| Formula | Method | Remark | Work of separation (WoS) [J/m²] |
|---|---|---|---|
| orthorhombic Ta3S2(010)/cubic SrZrO3(100), fit 4 | ML-r2SCAN+rVV10 | this method failed a lab check | 0.51 |